Predictions of a model fitted to DFT (not calculations):

We ran ML-r²SCAN and r²SCAN+rVV10 on Bi3Sb3Se9SO2 (space group Cm, no. 8) and found that its ε(0) is 54.0.
We ran ML-RPBE on the CuPd2Ga3 (100) surface (space group Cmcm, no. 63) and found that its energy of hydrogen adsorption with the revised Perdew–Burke–Ernzerhof (RPBE) functional is 0.14 eV.